Estimates from a network trained on simulations for known or invented materials

When AgTa0.25Sb0.75O3/PbSn0.25Ti0.75O3 on SrTiO3(001) is calculated with an ML model of a dielectric-dependent hybrid + SOC (remark: this method failed a lab check), the conduction band offset of PbSn$_{0.25}$Ti$_{0.75}$O$_{3}$ with respect to AgTa$_{0.25}$Sb$_{0.75}$O$_{3}$ is 0.84 eV.
When the β-Al$_{1.25}$In$_{0.25}$Ga$_{0.5}$O$_{3}$/β-(Al$_{0.375}$Ga$_{0.625}$)$_{2}$O$_{3}$ heterojunction grown on β-Al$_{0.5}$In$_{0.25}$Ga$_{1.25}$O$_{3}$(001) is calculated with an ML model of a dielectric-dependent hybrid + SOC (remark: this method failed a lab check), the conduction band offset of β-Al$_{0.75}$Ga$_{1.25}$O$_{3}$ with respect to β-Al$_{1.25}$In$_{0.25}$Ga$_{0.5}$O$_{3}$ is -0.05 eV.
When the YInO$_{3}$/SrHf$_{0.75}$Sn$_{0.25}$O$_{3}$ heterojunction grown on YInO$_{3}$(001) is calculated with an ML model of a dielectric-dependent hybrid + SOC (remark: this method failed a lab check), the conduction band offset of SrHf$_{0.75}$Sn$_{0.25}$O$_{3}$ with respect to YInO$_{3}$ is 1.13 eV.
When β-Al0.5In0.25Ga1.25O3/β-Al1.5Ga0.5O3 on β-Al1.25In0.25Ga0.5O3(−201) is calculated with an ML model of a dielectric-dependent hybrid + SOC (remark: this method failed a lab check), the conduction band offset of β-Al$_{1.5}$Ga$_{0.5}$O$_{3}$ with respect to β-Al$_{0.5}$In$_{0.25}$Ga$_{1.25}$O$_{3}$ is 0.97 eV.
When PbZrO3/PbSnO3 on PrScO3(001) is calculated with an ML model of a dielectric-dependent hybrid + SOC (remark: this method failed a lab check), the conduction band offset of PbSnO$_{3}$ with respect to PbZrO$_{3}$ is -0.64 eV.
When β-Al1.5In0.5O3/β-Al0.25In0.25Ga1.5O3 on β-Al0.5Ga1.5O3(−201) is calculated with an ML model of a dielectric-dependent hybrid + SOC (remark: this method failed a lab check), the conduction band offset of β-Al$_{0.25}$In$_{0.25}$Ga$_{1.5}$O$_{3}$ with respect to β-Al$_{1.5}$In$_{0.5}$O$_{3}$ is -0.87 eV.
When the PbTiO$_{3}$/K$_{0.5}$Na$_{0.5}$NbO$_{3}$ heterojunction grown on CaTiO$_{3}$(001) is calculated with an ML model of a dielectric-dependent hybrid + SOC (remark: this method failed a lab check), the conduction band offset of K$_{0.5}$Na$_{0.5}$NbO$_{3}$ with respect to PbTiO$_{3}$ is -0.44 eV.
When the KTaO$_{3}$/PbZr$_{0.25}$Ge$_{0.75}$O$_{3}$ heterojunction grown on SrZr$_{0.75}$Sn$_{0.25}$O$_{3}$(001) is calculated with an ML model of a dielectric-dependent hybrid + SOC (remark: this method failed a lab check), the conduction band offset of PbZr$_{0.25}$Ge$_{0.75}$O$_{3}$ with respect to KTaO$_{3}$ is 0.06 eV.